# Neural-network predictions (not calculations)

SrY$_{3}$Sn$_{2}$Pd$_{8}$Au$_{6}$ (P$\bar{4}$m2) by ML-r²SCAN → stiffness matrix element C$_{44}$ 28.5 GPa
Hf$_{2}$MgGa$_{4}$S$_{6}$ (P4/mbm) by ML-r²SCAN → stiffness matrix element C$_{44}$ 21.9 GPa
SmMg2Si4Mo (P42/mcm) by ML-r²SCAN → stiffness matrix element C$_{44}$ 65.2 GPa
KYP4O12 (P21) by ML-r²SCAN → stiffness matrix element C$_{44}$ 37.7 GPa
BaGd$_{2}$O$_{4}$ (Pnma) by ML-r²SCAN → stiffness matrix element C$_{44}$ 57.7 GPa
Ti$_{5}$CrSb$_{3}$ (P6$_{3}$/mcm) by ML-r²SCAN → stiffness matrix element C$_{44}$ 51.4 GPa
In$_{5}$As$_{3}$S$_{3}$ (Pmm2) by ML-r²SCAN → stiffness matrix element C$_{44}$ 18.3 GPa
MgHfZr6 (P4/mmm) by ML-r²SCAN → stiffness matrix element C$_{44}$ 54.0 GPa